Estimates, from a fitted model

For each compound: ML-estimated direct gap [eV]; ML-estimated formation enthalpy [eV/atom]; ML-estimated mean atomic volume [Å³]; ML-estimated static dielectric constant; ML-estimated thermal conductivity [W/(m K)]
KHgPS<sub>4</sub>, 3.09 -0.69 25.6 11.5 0.74
Sr<sub>3</sub>LaTi<sub>4</sub>O<sub>12</sub>, 3.82 -3.5 12.08 261 2.65
ZnGa<sub>2</sub>GeAs<sub>4</sub>, 1.35 -0.31 22.5 13.5 10.0
SmFeSe<sub>3</sub>, 0.62 -1.3 21.9 22.4 1.16
La<sub>0.78</sub>Bi<sub>1.22</sub>S<sub>3</sub>, 1.53 -1.1 25.0 45.8 0.71
B6TePH15Cl2, 5.08 -0.22 12.39 5.1 1.98
GeS<sub>0.2</sub>Se<sub>0.8</sub>, 1.26 -0.29 22.3 22.0 1.37
SrGdCuO<sub>3</sub>, 3.73 -2.8 16.13 13.3 2.41
Mn<sub>0.38</sub>Sr<sub>0.62</sub>TiO<sub>3</sub>, 2.48 -3.2 11.62 66 2.39
SrErTlSe3 (Cmcm), 2.44 -1.7 28.6 17.2 0.93
F<sub>3</sub>N, 9.52 -0.56 15.70 2.95 2.02
BaTbCuSe<sub>3</sub>, 2.12 -1.8 25.8 13.6 1.14
GeSe0.98Te0.02, 1.05 -0.28 23.2 25.2 1.42
Ba<sub>3</sub>Ho<sub>4</sub>S<sub>3</sub>O<sub>18</sub>, 6.97 -3.0 14.00 11.1 1.81
GeS<sub>0.52</sub>Se<sub>0.48</sub>, 1.38 -0.33 21.5 20.1 1.53
P<sub>3</sub>Sn<sub>3</sub>Ir, 1.08 -0.40 20.6 25.0 4.68